# Estimates from a network trained on simulations for possibly hypothetical materials

Crystal	Functional	Remark	Conduction band offset of the second layer with respect to the first layer [eV]
GaAs1−xSbx (x = 0.8125)/Al0.875Ga0.125As0.6875Sb0.3125 heterojunction grown on GaAs(001)	ML-HSE06 + SOC	this method failed a lab check	-0.12
ZnTe/Hg0.5625Cd0.4375Se on GaSb(110)	ML-HSE06 + SOC	this method failed a lab check	-1.58
GaN/GaN heterojunction grown on GaN(0001)	ML-HSE06 + SOC	this method failed a lab check	-0.01
Zn0.0625Mg0.9375S0.625Se0.125Te0.25/In0.6875Ga0.3125As0.6875P0.3125 heterojunction grown on InP(110)	ML-HSE06 + SOC	this method failed a lab check	-1.01
AlP/GaAs1−xPx (x = 0.5) heterojunction grown on GaAs(001)	ML-HSE06 + SOC	this method failed a lab check	0.60
In0.3125Ga0.6875As0.75Sb0.25/Zn0.4375Mg0.5625Se on InP(001)	ML-HSE06 + SOC	this method failed a lab check	0.67
Ge1−xSnx (x = 0.09375)/Si0.59375Ge0.3125Sn0.09375 heterojunction grown on GaAs(110)	ML-HSE06 + SOC	this method failed a lab check	-0.03
Si1−xGex (x = 0.84375)/Si1−xGex (x = 0.6875) heterojunction grown on Si(001)	ML-HSE06 + SOC	this method failed a lab check	-0.07
In0.3125Ga0.6875As0.75Sb0.25/InxAl1−xAs (x = 0.125) heterojunction grown on InP(001)	ML-HSE06 + SOC	this method failed a lab check	0.57
In0.9375Ga0.0625As/AlAs on In0.9125Al0.0875As(001)	ML-HSE06 + SOC	this method failed a lab check	0.81
In0.9375Ga0.0625As/InAs0.6875P0.3125 on In0.25Al0.75Sb(001)	ML-HSE06 + SOC	this method failed a lab check	0.17
In0.25Ga0.75As0.125Sb0.875/MgTe heterojunction grown on GaSb(001)	ML-HSE06 + SOC	this method failed a lab check	1.09